Machine-learning estimates, not calculations

ML-hybrid DFT (HSE06) run on monoclinic ZrO2 (P21/c), K on Zr's site next to interstitial H finished: complex binding energy for K_Zr (q = -1) + H_i (q = +1) -> (K_Zr–H_i) (q = 0) (energy cost of separating the pair) = 0.73 eV
ML-DFT (r2SCAN) run on aluminum nitride, Hf diffusing interstitially, q = +2 finished: migration barrier = 1.92 eV
surrogate hybrid DFT (HSE06) run on quartz (silica) (#154), pair made of a Si vacancy and substitutional Al on the Si site (V_Si–Al_Si) finished: complex binding energy for Al_Si (q = 0) + V_Si (q = 0) -> (Al_Si–V_Si) (q = 0) (energy cost of separating the pair) = 1.82 eV
surrogate hybrid DFT (HSE06) run on 4H-silicon carbide, pair made of substitutional As on the Si site and substitutional As on the C site (As_Si–As_C) (remark: shallow levels aren't counted) finished: (0/+) charge transition level above the VBM = 2.65 eV